Learned estimates of DFT results for materials that may not exist (not simulated directly)

Calculations on the (44-1) Na3O2 surface (C2/c, No. 15) with ML-r2SCAN+rVV10 yield an IP of 2.49 eV.
With ML-r2SCAN+rVV10, we obtain for the (010) surface of GaSCl (Pnnm) an IP of 7.91 eV.
Calculations on the (110) pyrochlore Ca2Ru2O7 surface with ML-r2SCAN yield an IP of 5.07 eV.
With ML-r2SCAN, we obtain for the (010) MgZnO2 surface (Pmc21, No. 26) an IP of 6.36 eV.